Estimates from a network trained on simulations for known or invented materials:

[ML-r2SCAN+rVV10 with HSE06 band edges] Nb3Au (111) deposited on RhF3 (01-12) (remark: this method failed a lab check): barrier height ΦBp = 1.83 eV